Properties predicted by machine learning for real and hypothetical materials (not calculations).

When CsKRb$_{4}$I$_{6}$ (P$\bar{1}$) is calculated with ML-DFT-HSE06, the estimated band gap is 4.88 eV.
When Na3Sn2OsO6 (C2/m) is calculated with ML-DFT-HSE06, the estimated band gap is 0.85 eV.